Estimates, from a fitted model

Columns: ML-estimated fundamental gap [eV]; ML-estimated Debye temperature [K]; ML-estimated polycrystalline bulk modulus [GPa]; ML-estimated low-frequency dielectric constant; ML-estimated atomic volume [Å³]
ZnCaBaSO₆: 5.66, 390, 82, 11.7, 13.26
Na5IO6: 3.44, 430, 59, 8.0, 12.28
SnH₅CI₂.₅Br₀.₅N₂: 1.69, 150, 10.1, 7.1, 20.3
Tl₂Ni(H₂P₂O₇)₂·2H₂O: 4.66, 320, 34.5, 7.2, 11.77
As₃RbSe₅: 1.60, 160, 17.6, 17.4, 28.2
Bi₂Te₁.₂S₁.₈: 0.27, 180, 40.7, 91, 28.9
Y3.75La0.25GaSbS9: 2.12, 300, 65, 17.6, 21.9
Bi₂Te₀.₅Se₂.₅: 0.28, 180, 42.2, 98, 29.4
Ti₃InLiSe₈: 0.47, 230, 48.4, 21.6, 22.4
LiRb₂PS₄: 3.59, 200, 19.9, 7.1, 26.7
Er₀.₉₅Y₀.₀₅FeO₃: 2.09, 490, 187, 27.4, 11.21
BiLi₃H₈O₇: 4.01, 360, 31.6, 11.6, 9.35
MgBa₂As₂: 1.18, 210, 37.1, 17.6, 31.7
Eu₂GeO₄ [P2₁/c, #14]: 2.35, 330, 85, 11.2, 15.52
KGeTaS₅: 1.82, 220, 26.0, 22.8, 24.4
La₂K₂Sb₂Se₉: 1.48, 180, 26.0, 18.9, 29.3